Estimates for ideal, clean interfaces

Ta2Se3(10-1) deposited on Fe2B(001) by ML-r2SCAN+rVV10 → W_sep 1.66 J m⁻²
MnPt(001) deposited on Zr3Ge(100) by ML-r2SCAN+rVV10 → W_sep 3.66 J m⁻²
Ni3B(001) deposited on Mo3Ge(100) by ML-r2SCAN+rVV10 → W_sep 5.14 J m⁻²
Zn(0001) deposited on RbCl(110) by ML-r2SCAN+rVV10 (remark: this method failed a lab check: work of separation) → W_sep 0.31 J m⁻²